# A fitted model's guesses (not simulated directly)

With ML-r2SCAN with HSE06 band edges, we obtain for a CrSi/6H-SiC (0001̄) stack (remark: this method failed a lab check) an electron barrier of 1.2 eV.